Approximate values: calculated results with some random noise added.

Evaluating the E_bind for neutral defects (energy released on pairing) for a La-on-Zr substitution neighboring an O vacancy in m-zirconium dioxide with approximate HSE06 hybrid DFT gives 4.71 eV.
[approximate r2SCAN meta-GGA] The migration barrier height along [0 0 1] for Mn_i migration in rutile germania (P4_2/mnm, +3 charge state, unpaired electrons: 4) is about 0.6 eV.
When the W(110) [Im-3m]/Ag2GeO3(011) [P2_12_12_1] interface (remark: this method failed a lab check: work of separation) is treated with approximate r2SCAN+rVV10, the work of separation per unit area is 3.2 J m-2.
Modelling an Al-on-Si substitution neighboring an O vacancy in tetragonal hafnium silicate (I4_1/amd) with approximate HSE06 hybrid DFT, one finds that the (2-/3-) triple acceptor level above the valence band is 7.2 eV.
This section concerns Na_i at the Ge/Si(001) heterointerface (1.69·10¹⁴ at./cm²), whose impurity energy at the interface relative to the Si interior in approximate HSE06 hybrid DFT is -0.33 eV.
The approximate HSE06 hybrid DFT functional places the E_bind for neutral defects (energy released on pairing) for a C-on-Si antisite neighboring a Mg-on-Si substitution in 4H-silicon carbide at about 0.7 eV.
With the approximate PBE0 functional, the (-/2-) double acceptor level below the conduction band for a F vacancy neighboring a F vacancy in fluorite calcium fluoride (remark: at or just beyond a band edge in HSE06) works out to about 0.23 eV.
What does approximate r2SCAN meta-GGA give for the segregation energy at the most favorable site of zirconium in tungsten at 650 K? about -0.9 eV.
Evaluating the Φ_Bp for crystalline Ni3Ti on top of ZrO2, interfacial oxygen 7 nm⁻² (remark: a learned potential made the glass; doubtful) with approximate r2SCAN with HSE06 band edges gives 4.04 eV.
In the case of F migration by the vacancy mechanism in ZrO2 (P42/nmc, tetragonal, on O's site, paired with a vacancy of O, charge +1) (remark: At the highest saddle the closed shell isn't the lowest electronic state), the highest TS energy among impurity hops from approximate r2SCAN meta-GGA is 1.72 eV.
Turning to a Cd0.75Mg0.25S0.5Se0.5/Hg0.25Zn0.1875Mg0.5625S heterostructure grown on InP(001), the approximate HSE06+SOC valence band offset (Cd0.75Mg0.25S0.5Se0.5 relative to Hg0.25Zn0.1875Mg0.5625S) amounts to about -0.03 eV.
Checked the approximate r2SCAN meta-GGA minimum energy found with respect to the nearest pair for charge -3 and defect–defect distance 4.52 Å for F on O's site next to a vacancy of Hf in monoclinic HfO2 (P21/c) and got 1.09 eV.
The value we adopt for the approximate HSE06 hybrid DFT E_bind for F_O^• + Nb_Ti^• ⇌ (F_O–Nb_Ti)^•• (energy released on pairing) of a F-on-O substitution neighboring a Nb-on-Ti substitution in anatase titanium dioxide is -0.4 eV.
Approximate r2SCAN+rVV10 with HSE06 band edges | a ScAs(100) [Fm-3m]/Mg2NF(001) [I4_1/amd] Schottky contact (remark: this method failed a lab check: a barrier's change between two metals on one substrate) | Φ_Bn | 2.41 eV
